Estimates from a network trained on simulations (not calculations):

When MnCo4Pt5 (space group P4/mmm) is calculated with ML-r2SCAN meta-GGA (remark: without LO-TO splitting), the top optical phonon is 247 cm⁻¹.
We ran ML-r2SCAN meta-GGA on Zn2VWO6 (space group P21/c) (remark: without LO-TO splitting) and found that its top optical phonon is 765 cm⁻¹.
When Pd(NF6)2 (space group P-1) is calculated with ML-r²SCAN+rVV10 (remark: without LO-TO splitting), the top optical phonon is 1314 cm⁻¹.
When ordered TiSn1.5Ge1.5O8 (space group P1) is calculated with ML-r2SCAN meta-GGA (remark: without LO-TO splitting), the top optical phonon is 845 cm⁻¹.
We ran ML-r²SCAN+U+rVV10 on RbTi2Cl7 (space group P2_1/m) (remark: without LO-TO splitting) and found that its top optical phonon is 386 cm⁻¹.
When Ca3Gd5TaO12 (space group C2/m) is calculated with ML-r2SCAN meta-GGA (remark: without LO-TO splitting), the top optical phonon is 621 cm⁻¹.
We ran ML-r2SCAN meta-GGA on Ba3SnGe3Se (space group Pnma) (remark: without LO-TO splitting) and found that its top optical phonon is 253 cm⁻¹.
When ZrSb(PO4)3 (space group R3c) is calculated with ML-r2SCAN meta-GGA (remark: without LO-TO splitting), the top optical phonon is 1290 cm⁻¹.
We ran ML-r²SCAN+rVV10 on Ra2PuH16C11S8 (space group R3c) (remark: without LO-TO splitting) and found that its top optical phonon is 3118 cm⁻¹.
When Po3TePb4O16 (space group P1) is calculated with ML-r2SCAN meta-GGA (remark: without LO-TO splitting), the top optical phonon is 700 cm⁻¹.
When Cu2Mo3Nb2O12 (space group P-1) is calculated with ML-HSE06 hybrid DFT (remark: without LO-TO splitting), the top optical phonon is 826 cm⁻¹.
We ran ML-r²SCAN+rVV10 on Rb3TiIn4Se5S (space group P2_1/c) (remark: without LO-TO splitting) and found that its top optical phonon is 349 cm⁻¹.
We ran ML-r2SCAN meta-GGA on AgSnIrS4 (space group Imma) (remark: without LO-TO splitting) and found that its top optical phonon is 382 cm⁻¹.
When Rb2AgPS4 (space group P-1) is calculated with ML-r²SCAN+rVV10 (remark: without LO-TO splitting), the top optical phonon is 566 cm⁻¹.
We ran ML-r²SCAN+U on Ga2FeP3O12 (space group C2/m) (remark: without LO-TO splitting) and found that its top optical phonon is 1228 cm⁻¹.
When LaYTlGa3O9 (space group P21/c) is calculated with ML-r2SCAN meta-GGA (remark: without LO-TO splitting), the top optical phonon is 736 cm⁻¹.